{"compound": "AlBaCu₂Sn₂Zr₄", "space_group": "P-62m, No. 189", "method": "ML-r2SCAN", "incompressibility K [GPa]": 74}
{"compound": "La2CrC3", "space_group": "Pbam", "method": "ML-r2SCAN", "incompressibility K [GPa]": 108}
{"compound": "B₃MnV", "space_group": "Cmcm, No. 63", "method": "ML-r2SCAN", "incompressibility K [GPa]": 258}
{"compound": "AuIr₂TeTi₄", "space_group": "P-6m2, No. 187", "method": "ML-r2SCAN", "incompressibility K [GPa]": 159}
{"compound": "IrLiPbZr", "space_group": "F-43m, No. 216", "method": "ML-r2SCAN", "incompressibility K [GPa]": 137}
{"compound": "Ca2TiS4", "space_group": "P21/m", "method": "ML-r2SCAN+rVV10", "incompressibility K [GPa]": 40}
{"compound": "Hf6Re4B5Au18", "space_group": "R3m", "method": "ML-r2SCAN", "incompressibility K [GPa]": 190}
{"compound": "CeGe₂Pt₂", "space_group": "I4/mmm, No. 139", "method": "ML-r2SCAN", "incompressibility K [GPa]": 128}